Mg₂TiO₄ (Pnma, orthorhombic); ML-r2SCAN0; static dielectric constant: 8
Mg2Ti3ZnNi3O12 (P4122); ML-r2SCAN+U and HSE06; static dielectric constant: 15
CaSrTi₂N₄ (P4mm, tetragonal); ML-DFT (r2SCAN); static dielectric constant: 29
KInP2O7 (P21/c); ML-r2SCANh; static dielectric constant: 7
ThGeO₄ (I4₁/amd, tetragonal); ML-hybrid DFT (HSE06); static dielectric constant: 13
InV₂SnO₆ (R3, rhombohedral); ML-r2SCAN+U and HSE06; static dielectric constant: 15
BaNi₄O₈ (R-3m, rhombohedral); ML-r2SCAN+U and HSE06; static dielectric constant: 10
Ca₂CeCuTeAsO₉ (Cc, monoclinic); ML-r2SCAN+U, with HSE06's ε∞; static dielectric constant: 16
LiSeO₄ (C2/c, monoclinic); ML-r2SCAN and HSE06; static dielectric constant: 5.3
NiZnMnF6 (P42nm); ML-r2SCAN+U and HSE06; static dielectric constant: 6.5
Ca3PN (Pm-3m); ML-r2SCAN and r2SCAN+rVV10; static dielectric constant: 38
Ca3CoSb2O9 (P63/mmc); ML-r2SCAN+U and HSE06; static dielectric constant: 15